Estimated by a model fitted to DFT

| Compound | Symmetry | System | Method | Remark | Result |
|---|---|---|---|---|---|
| 4H-carborundum | - | Be substituting for Si paired with vanadium substituting for Si | ML-predicted HSE | shallow levels aren't counted | triple acceptor level (3−/2−) above Ev 3.12 eV |
| zinc-blende InP | F-43m | Ga on P's site next to S on P's site | ML-estimated HSE | shallow levels aren't counted | donor level (0/+) above Ev 0.59 eV |